Neural-network predictions for real and hypothetical materials (not first-principles results)

Task: estimate the ML-r2SCAN with HSE06 band edges result for β-Ga₂O₃ (100) with a TaSi₂ overlayer (remark: this method failed a lab check).
Answer: electron barrier 0.38 eV

Task: estimate the ML-r2SCAN with HSE06 band edges result for 3C-SiC (001) with an Y₃Ge₅ overlayer (remark: this method failed a lab check).
Answer: electron barrier 0.31 eV

Q: What does ML-r2SCAN with HSE06 band edges give for GaP (110) with a LaNi₃ overlayer (remark: this method failed a lab check)?
A: The electron barrier is 1.17 eV.

Q: What does ML-r2SCAN with HSE06 band edges give for Ti2Ga on O-terminated diamond(110) (remark: this method failed a lab check)?
A: The electron barrier is 2.95 eV.